Within ML-r²SCAN, quasi-harmonic to first order, Pd₉Y₂La [P4/mmm, No. 123] is found to have an average linear CTE at room temperature (r2SCAN) of 12.6 ppm/°C.

ordered Zr₀.₂₅Ti₀.₇₅O₂ [P2/m, No. 10] was studied in ML-r²SCAN, quasi-harmonic to first order, where its average linear CTE at room temperature (r2SCAN) equals 8.5 ppm/°C.

Within ML-r²SCAN, quasi-harmonic to first order, CoCsP [P4/nmm, No. 129] is found to have an average linear CTE at room temperature (r2SCAN) of 20.9 ppm/°C.

GaZn₂CuSe₄ [R3m, No. 160] was studied in ML-r²SCAN+rVV10, quasi-harmonic to first order, where its average linear CTE at room temperature (r2SCAN) equals 8.9 ppm/°C.

Mo₃MgN₄ [Pm-3m, No. 221] was studied in ML-r²SCAN, quasi-harmonic to first order, where its average linear CTE at room temperature (r2SCAN) equals 8.5 ppm/°C.

Within ML-r²SCAN+rVV10, AcSe [P-3m1, No. 164] is found to have an orientation-averaged linear expansion coefficient α(300 K) of 10.4 ppm/°C.

Within ML-r²SCAN, quasi-harmonic to first order, TaTiAlN₄ [Cmc2₁, No. 36] is found to have an average linear CTE at room temperature (r2SCAN) of 6.9 ppm/°C.

BeO [P6₃mc, No. 186] was studied in ML-DFT-r2SCAN, where its orientation-averaged linear expansion coefficient α(300 K) equals 5.0 ppm/°C.